Surrogate-model predictions for real and hypothetical materials (not calculations)

YRhOsS5 (No. 2) by ML-r2SCAN => phonon-limited resistivity at 300 K 116 μΩ cm
monolayer arsenene on Co(10-10) by ML-r2SCAN+rVV10 => unrelaxed work of separation 2.0 J/m²
MgAl2O4(001) (spinel type) covered by Cu(111) by ML-r2SCAN+rVV10 (remark: this method failed a lab check) => work of separation 0.7 J/m²
a-Fe0.85P0.11Ga0.04 by ML-r2SCAN (remark: a learned potential made the glass) => density 7.4 g/cm³